Values estimated by a neural network.

[ML-r²SCAN+rVV10] tetragonal InBa4Te5 (space group I4): compression modulus = 30.2 GPa
[ML-r2SCAN meta-GGA] monoclinic Hf3C2O (space group C2/m): compression modulus = 235 GPa
[ML-r2SCAN meta-GGA] rhombohedral NaLa6Te2Pt4O12 (space group R3m): compression modulus = 108 GPa
[ML-r²SCAN+rVV10] monoclinic SnNF (space group P21/c): compression modulus = 49.7 GPa
[ML-r²SCAN+rVV10] KCaI3 (space group Pnma): compression modulus = 16.5 GPa
[ML-r²SCAN+rVV10] trigonal AlScBiTe3 (space group P-3m1): compression modulus = 26.6 GPa
[ML-r2SCAN meta-GGA] K4Rb2Ti2O7 (space group P1): compression modulus = 36.3 GPa
[ML-r2SCAN meta-GGA] tetragonal Sn8InCo7Cu16Se32 (space group I-42m): compression modulus = 66 GPa